Estimated by a model fitted to DFT

compound & functional & remark & work of separation W_sep [J/m^2] \\
\hline
rhombohedral AlF3 (11-20) covered by hexagonal Be (0001) & surrogate r2SCAN+rVV10 & this method failed a lab check: work of separation & 0.33 \\